Estimates, from a fitted model

Ta2ScPO5's room-temperature ML-estimated band gap is 1.12 eV.

The accepted ML-estimated band gap of KGe3P3 is 1.87 eV.

The ML-estimated thermal conductivity κ of Cu3NbS3.79Se0.21 is usually quoted as 5.0 W/mK.

Ge0.95Si0.05O2, ML-estimated shear modulus G: 49 GPa (RT)

Q: What is the ML-estimated lattice thermal conductivity κ_L of Pt0.99Ir0.01V2 intermetallic?
A: 14 W/(m K).

The ML-estimated band gap of Zr0.5Ta1.5N3.03O0.12 is on the order of 1.95 eV.

In addition, the ML-estimated band gap of Ir0.6432Br0.0268Se2 is 0.18 eV.

Slide 4: Ce0.97Gd0.03 intermetallic at a glance
ML-estimated linear coefficient of thermal expansion: 6.2 10⁻⁶ K⁻¹

We study HfSe2H4O10, whose ML-estimated Debye characteristic temperature is 230 kelvin.

The ML-estimated elastic constant C11 shown by Al2.63Pt1.37 intermetallic is 161 GPa.

Students should remember that hafnium niobium carbide (Hf0.98Nb0.02C0.967) has an ML-estimated heat of formation of -1.09 eV/atom.

The ML-estimated forbidden gap of magnesium tantalum oxide (Mg3Ta2O8) equals 5.58 eV.